# ML estimates for known or invented materials (not calculations)

When Zr$_4$CuSi [P4/mcc] is calculated with ML-r²SCAN, the plasma energy is 2.85 eV.
We ran ML-r²SCAN on HfMnGe$_{10}$Pt$_{12}$ [P4/mmm] and found that its plasma energy is 3.92 eV.
When La$_2$Ni$_5$C$_3$ [P4/mbm] is calculated with ML-r²SCAN, the plasma energy is 1.88 eV.
When Li$_2$Mg$_3$TlCo [Pnma] is calculated with ML-r²SCAN, the plasma energy is 3.18 eV.
When LiCa$_2$InB$_{12}$Pd$_2$ [C2] is calculated with ML-r²SCAN, the plasma energy is 2.49 eV.
We ran ML-r²SCAN on Ti$_2$Ta$_3$Ni [R$\bar{3}$m] and found that its plasma energy is 3.24 eV.
We ran ML-r²SCAN on CrNi$_4$Rh [P$\bar{1}$] and found that its plasma energy is 3.11 eV.
When LaNiAs2 [I-4m2] is calculated with ML-r²SCAN+rVV10, the plasma energy is 3.97 eV.
When Y$_6$AlGa$_3$Ni$_{12}$Ge$_6$Rh$_2$ [P$\bar{4}$m2] is calculated with ML-r²SCAN, the plasma energy is 3.88 eV.
When ScPt$_2$Zn$_3$ [C2/m] is calculated with ML-r²SCAN, the plasma energy is 4.19 eV.
When Sr$_3$Ir$_7$Ga$_2$ [R$\bar{3}$m] is calculated with ML-r²SCAN, the plasma energy is 2.38 eV.
When Y$_4$NiRh$_3$ [Pmmm] is calculated with ML-r²SCAN, the plasma energy is 4.65 eV.